Estimates for ideal, clean interfaces

ML-estimated r2SCAN+rVV10 run on film of Cmcm hafnium pentatelluride (010) on P6/mmm tantalum diboride (0001) finished: ideal work of separation (W_sep) = 1.48 J/m²
ML-estimated r2SCAN+rVV10 run on film of Pm-3m ThRh3(100) on Pm-3m thallium bromide (110) (remark: this method failed a lab check: work of separation) finished: ideal work of separation (W_sep) = 1.67 J/m²